Estimates, from a fitted model

# ML-estimated Debye temperature [K]; ML-estimated volume per atom [Å³]; ML-estimated melting point [K]; ML-estimated formation enthalpy [eV/atom]
LaSb2Rh2 is 250 21.1 1700 -0.91
Ca2CuWO6 is 425 11.61 2000 -2.53
Al0.61In0.4Co0.495Ni0.495 is 408 13.39 1400 -0.40
MgGe is 347 20.3 980 -0.21
Nb5Bi2Al is 279 19.17 1700 -0.20
Zr1.7Fe0.3 is 264 21.3 1400 -0.10
ZrAs1.33I0.07Se0.5 is 335 20.1 1700 -1.11
GaMnPtSe is 181 18.14 1200 -0.59